Estimated by a model fitted to DFT

cubic KCl(100) grown on rock-salt LiH(100) by ML-predicted r²SCAN+rVV10 → interface separation energy 0.2 J/m2
hexagonal AlB2(0001) grown on orthorhombic ZrGe2(010) by ML-predicted r²SCAN+rVV10 → interface separation energy 3.3 J/m2